Machine-learning estimates for known or invented materials (not simulated directly)

Formula, Symmetry, Case, Theory, IP [eV]
Mg5CaAs4, P-3m1, (10-11) slab, ML-r²SCAN+rVV10, 4.00
Na4AlNH4, R3m, (11-20) surface, ML-r²SCAN+rVV10, 2.97
CaB2S4, Cc, (010) slab, ML-r²SCAN+rVV10, 5.99
Lu4Ra3O9, R-3, (11-20) slab, ML-r²SCAN+rVV10, 3.59
KAs3O8, P21/c, (101) slab, ML-r2SCAN meta-GGA, 7.03
ordered In0.5Ga0.5P, P-4m2, (112) slab, ML-r2SCAN meta-GGA, 5.45
CH2O2F2, P42/mnm, (110) slab, ML-r2SCAN meta-GGA, 8.82
Y(SeO3)F, P21/c, (100) surface, ML-r2SCAN meta-GGA, 7.34